Surrogate-model predictions

## α-quartz SiO2 in P3221, Zn_Si substitution beside phosphorus replacing an oxygen atom
ML-predicted HSE06 results
binding energy, neutral complex from neutral partners: 5.39 eV

## 4H-SiC, nearest-neighbor pair of interstitial O and N on the Si site
ML-estimated HSE06 results
binding energy when E_F lies at the valence band's top: 1.03 eV

## wurtzite AlN, Be_i-Cl_i complex
ML-HSE06 results
binding energy evaluated at the valence band's top: -0.7 eV

## wurtzite GaN in P63mc, Ge_Ga-Ga_i complex
ML-estimated HSE06 results
complex binding energy for total charge +4: -1.53 eV

## β-Ga2O3, one O atom in an interstitial position immediately neighbouring the Sb-on-Ga substitution
surrogate HSE06 results
binding energy of the pair in charge state -2: 0.8 eV

## monoclinic HfO2, complex of interstitial Fe and interstitial O
estimated HSE06 results
reaction energy gain for Fe_i(+3) + O_i(0) → Fe_i–O_i(+3): 0.32 eV

## α-Al2O3, complex of Ca replacing an Al atom and a K interstitial
surrogate HSE06 results
binding energy (Fermi level at the conduction band's bottom): 0.2 eV